Approximate values from a learned model for real and hypothetical materials.

formula & space group & system & theory & remark & result \\
\hline
SrLa$_{2}$Rh$_{6}$P$_{6}$ & #71 & - & ML-DFT-r2SCAN & - & ω$_{p}$ 2.82 eV \\
LiRhS2 & R-3m & - & ML-DFT-r2SCAN & - & electronic contribution to the dielectric constant from r2SCAN 10.6 \\
Cr2BC & Cmcm & - & ML-DFT-r2SCAN & - & resistivity ρ at 300 K 47 uOhm cm \\
W & Im-3m & dilute Ru solute & ML-DFT-r2SCAN & - & ΔH$_{sol}$ (elemental solute reference) 0.86 eV \\
I-42d CdGeAs2(100) on Pnma SrH2(100) & - & - & ML-r2SCAN+rVV10 with HSE06 band edges & - & valence band offset (CdGeAs$_{2}$ relative to SrH$_{2}$) 1.96 eV \\
amorphous La$_{0.36}$Ti$_{0.26}$Al$_{0.21}$Bi$_{0.17}$O$_{1.63}$ & - & - & ML-r2SCAN with HSE06's shift & a learned potential made the glass; this method failed a lab check & predicted Tauc band gap 4.06 eV \\
C-terminated WC (0001) (tungsten carbide structure) covered by Nb (110) & - & - & ML-r2SCAN+rVV10 & this method failed a lab check & W$_{sep}$ 6.59 J/m^2 \\
CsBa$_{3}$Ca$_{12}$Ta$_{16}$O$_{48}$ & #202 & - & ML-DFT-r2SCAN & - & bulk modulus B 184 GPa \\
KBaSnVO$_{6}$ & #216 & - & ML-DFT-r2SCAN & - & electron effective mass 1.75 m_e \\
Au$_{3}$Co$_{4}$Mg$_{2}$ & #164 & (10$\bar{1}$2)-oriented surface & ML-DFT-r2SCAN & - & surface energy per unit area 1.23 J/m^2 \\
SnI & #166 & - & ML-HSEsol & - & predicted band gap E$_{g}$ 0.46 eV \\
Rb$_{2}$NiTe$_{2}$ & #71 & - & ML-r2SCAN and r2SCAN+rVV10 & - & ε(0) 8.9 \\
K$_{2}$ZnSbH & #11 & - & ML-r2SCAN+rVV10 & - & predicted band gap E$_{g}$ 1.83 eV \\
Cu$_{4}$ZrO$_{4}$ & #29 & copper vacancy defect & ML-r2SCAN with HSE06 band edges & further charges may be stable & ε(0/-) − E$_{v}$ 0.34 eV \\
Cu$_{2}$FeSbO$_{6}$ & #1 & - & ML-r2SCAN+U & without LO-TO splitting & top zone-centre optical mode 689 cm⁻¹ \\
SrPrMgFeO$_{6}$ & #1 & neutral oxygen vacancy defect, O-rich & ML-r2SCAN+rVV10 & - & E$_{f}$ 2.34 eV \\
amorphous As$_{77}$Sb$_{7}$Si$_{16}$ & - & - & ML-r2SCAN with HSE06's shift & a learned potential made the glass; this method failed a lab check & predicted Tauc band gap 0.96 eV \\
CdSe/In0.5Al0.5As0.875Sb0.125 on GaSb(001) & - & - & ML-HSE06 + SOC & this method failed a lab check & valence band offset (CdSe relative to In$_{0.5}$Al$_{0.5}$As$_{0.875}$Sb$_{0.125}$) -0.82 eV \\
Ra4YNp3O12 & C2/m & - & ML-DFT-r2SCAN & - & heat of formation -3.38 eV atom⁻¹ \\
ordered Sc$_{0.125}$Al$_{0.875}$N & #8 & interstitial hydrogen, optimal growth conditions for forming the defect & ML-r2SCAN with HSE06 band edges & further charges may be stable & formation energy ΔE$_{f}$ with the Fermi level at the center of the bandgap 1.63 eV \\
Ca$_{2}$La$_{4}$Al$_{8}$SnRh$_{7}$ & #115 & - & ML-DFT-r2SCAN & - & heat of formation -0.83 eV atom⁻¹ \\
amorphous Ta$_{0.37}$Hf$_{0.24}$Ge$_{0.2}$Te$_{0.19}$O$_{2.185}$ & - & - & ML-r2SCAN+rVV10 & a learned potential made the glass & Young modulus 82 GPa \\
Cu (100) [Fm$\bar{3}$m]/Ag$_{2}$SeO$_{4}$ (001) [Fddd] interface & - & - & ML-r2SCAN+rVV10 with HSE06 band edges & this method failed a lab check & n-SBH 0.43 eV \\
Ba$_{2}$Cd(AlO$_{3}$)$_{2}$ & #12 & (001)-oriented surface, from the bulk band edges & ML-DFT-r2SCAN & - & ionization potential (IP) 4.27 eV \\
PbFeO(BiO3) & Pnma & - & ML-DFT-HSE06 & - & ε$_{∞}$ 5.65 \\
LiBSe$_{2}$ & #9 & (310)-oriented surface & ML-r2SCAN+rVV10 & - & surface energy per unit area 0.44 J/m^2 \\
LiYF$_{4}$ (101) (scheelite structure) covered by Ag (111) & - & - & ML-r2SCAN+rVV10 with HSE06 band edges & - & n-SBH 4.19 eV \\
YTiSi & #216 & (100)-oriented surface & ML-DFT-r2SCAN & - & vacuum work function 3.30 eV \\
Ba$_{4}$Mg$_{5}$Zn$_{2}$In$_{3}$ & #12 & - & ML-DFT-HSE06 & - & predicted band gap E$_{g}$ 0.00 eV \\
amorphous La$_{0.43}$Si$_{0.43}$Nb$_{0.14}$O$_{1.855}$ & - & - & ML-r2SCAN+rVV10 & a learned potential made the glass & formation energy -3.34 eV atom⁻¹ \\
GaN (0001)/ScCu interface & - & - & ML-DFT-r2SCAN & - & interfacial energy -0.86 J/m^2 \\
amorphous Ga$_{0.69}$La$_{0.31}$O$_{1.5}$ & - & - & ML-r2SCAN+rVV10 & a learned potential made the glass & material density 5.54 g/cm^3 \\